Estimated by a model fitted to DFT

- R-3m TlSbTe2(0001) on R-3m NaYS2(0001): ML-estimated r2SCAN+rVV10 work of separation 0.55 J/m²
- cubic Ag3PO4 (110)/tetragonal Cu2ZnSiTe4 (110) junction: ML-estimated r2SCAN+rVV10 work of separation 0.91 J/m²
- hexagonal VB2 (10-11)/hexagonal HfB2 (10-11) junction: ML-estimated r2SCAN+rVV10 work of separation 3.27 J/m²
- cubic RuAl (100)/cubic V3Si (100) junction: ML-estimated r2SCAN+rVV10 work of separation 6.12 J/m²
- rock-salt NaI (100)/cubic PbSe (100) junction: ML-estimated r2SCAN+rVV10 work of separation 0.47 J/m²
- rock-salt LiH (100)/tetragonal La2O2Te (103) junction: ML-estimated r2SCAN+rVV10 work of separation 0.44 J/m²
- trigonal PtSe2 (0001)/orthorhombic ZrSi (001) junction: ML-estimated r2SCAN+rVV10 work of separation 1.26 J/m²
- cubic Fe (110)/ilmenite-type CaSnO3 (10-14) junction: ML-estimated r2SCAN+rVV10 (remark: this method failed a lab check: work of separation) work of separation 2.02 J/m²